None of the values below was calculated or measured; each is a machine-learned estimate of what the named method would yield. Some random noise has been added.

Estimated HSE06 puts the binding energy (cost of moving the two defects far apart, all species neutral) for Fe occupying one Si site paired with the Sr-on-Si substitution at nearest-neighbour distance in SiGe at 0.84 eV.
Turning to Pt at an interstitial site directly beside one Au atom in place of a host Si atom in SiGe (remark: all defects neutral), the estimated HSE06 binding energy amounts to 1.66 eV.
Result for a vacancy whose nearest neighbours include four P in germanium after capturing the N_i defect, estimated HSE06 level, sequential binding energy (energy with which the preformed neutral cluster holds one further neutral interstitial): 1.8 eV.
Estimated HSE06 predicts the pairwise binding energy for one Ti atom in an interstitial position immediately neighbouring interstitial Ti in Ge (remark: all defects neutral) to be about 1.3 eV.
Within estimated HSE06, the pair dissociation energy (energy needed to split the neutral pair into isolated neutral defects) for Ge (Fd-3m) with an extra Zn atom between lattice sites sitting right next to substitutional Ag comes to 2.0 eV.
Property: trapping energy (energy released when the neutral cluster binds one more neutral interstitial); system: the complex formed when one N atom in an interstitial position joins the Zn4V cluster in germanium; estimated HSE06 value: 3.3 eV.
The table lists the estimated HSE06 total neutral-cluster binding energy for a vacant site bordered by one P and one C in substitutional positions in Si (Fd-3m) as 2.4 eV.
With exchange and correlation described by estimated HSE06, the pair binding strength (energy by which the neutral pair lies below its separate neutral constituents) for a complex of the Zr-on-Ge substitution and S substituting for Ge at nearest-neighbour separation in SiGe, ordered as zinc blende (the real alloy is random) is 0.82 eV.
Based on estimated HSE06, the binding energy (separated minus paired, all defects neutral) for Se occupying one Ge site as a nearest neighbour of the Ag_i defect in SiGe is estimated at 0.6 eV.
Within estimated HSE06, the pair dissociation energy (energy needed to split the neutral pair into isolated neutral defects) for Sr on the Si sublattice immediately neighbouring vanadium substituting for Ge in SiGe comes to 3.1 eV.
